{"compound": "GeSi64", "space_group": "P-43m, No. 215", "system": "Si and Ge on each other's sites, charge: 0", "method": "ML-r2SCAN meta-GGA", "energy to exchange two nearby atoms [eV]": -0.06}
{"compound": "Co2TiZr", "space_group": "Fm-3m", "method": "ML-r2SCAN meta-GGA", "plasma frequency [eV]": 4.40}
{"compound": "Sr3AgF7", "space_group": "Cmcm, No. 63", "method": "ML-r2SCAN meta-GGA", "electronic permittivity": 2.30}
{"compound": "Sr17Ca3N8", "space_group": "C2/m", "system": "(13-1) surface", "method": "ML-r2SCAN+rVV10", "surface energy [J/m2]": 0.50}
{"compound": "ZrAlZn2PPd", "space_group": "Amm2, No. 38", "method": "ML-r2SCAN meta-GGA", "bulk modulus [GPa]": 124}
{"compound": "Ho4CdS7", "space_group": "Cm", "method": "ML-r2SCAN meta-GGA", "electron effective mass [m_e]": 0.59}
{"compound": "titanium(IV) oxide (TiO2)", "space_group": "P42/nmc, No. 137", "system": "Cr_{Ti}", "method": "an ML model of the study of a defect (r2SCAN, against HSE06's band edges)", "remark": "further charges may be stable", "defect's formation energy in mid-gap, under the growth that favours it [eV]": 0.35}
{"compound": "V3Pt on Al2O3, with 7 O/nm² at the interface", "method": "ML-r2SCAN meta-GGA", "remark": "a learned potential made the glass; this method failed a lab check", "effective work function [eV]": 4.76}
{"compound": "PdSb contact on 4H-SiC(0001)", "method": "ML-r2SCAN with HSE06 band edges", "remark": "this method failed a lab check", "electron barrier [eV]": 1.44}
{"compound": "amorphous Hf0.8In0.2O1.63N0.18 on GaN", "method": "ML-r2SCAN with hybrid band edges", "remark": "a learned potential made the glass; this method failed a lab check", "electron barrier [eV]": 0.78}
{"compound": "HgGe2S4", "space_group": "I4/m, No. 87", "method": "ML-r2SCAN meta-GGA", "static dielectric constant": 10.3}
{"compound": "Na2Ca2CrRhF12", "space_group": "P-31c, No. 163", "method": "ML-r2SCAN meta-GGA", "electron effective mass [m_e]": 23.1}